Learned estimates of DFT results for real and hypothetical materials.

When Sc2SrH8 (space group Imm2) is calculated with ML-r²SCAN, the predicted band gap is 1.4 eV.

When Hg2Nb2O7 (space group C2/c) is calculated with ML-r²SCAN, the predicted band gap is 2.5 eV.

When K2PrSb3O10 (space group I41/amd) is calculated with ML-r²SCAN (remark: 4f levels left out), the predicted band gap is 1.8 eV.

When HfTiWRh (space group F-43m) is calculated with ML-r²SCAN, the predicted band gap is 0.0 eV.

When KMg7Sc7Cr7In5S35 (space group P1) is calculated with ML-r2SCANh, the predicted band gap is 1.0 eV.

We ran ML-GGA-PBEsol on Zr3TiAl4 (space group P1) and found that its predicted band gap is 0.0 eV.

We ran ML-r²SCAN on La5Sc (space group R32) and found that its predicted band gap is 0.0 eV.

When MgCdHfTe4 (space group I-4) is calculated with ML-r2SCAN+rVV10, the predicted band gap is 1.7 eV.

We ran ML-r2SCAN+rVV10 on IrS4 (space group P21/c) and found that its predicted band gap is 0.0 eV.

When Be3Bi2P4 (space group C2/m) is calculated with ML-r2SCAN+rVV10, the predicted band gap is 0.0 eV.

When LiFe4N4 (space group P-4) is calculated with ML-r²SCAN, the predicted band gap is 0.0 eV.

We ran ML-r²SCAN on LaPtCu (space group Pnma) and found that its predicted band gap is 0.0 eV.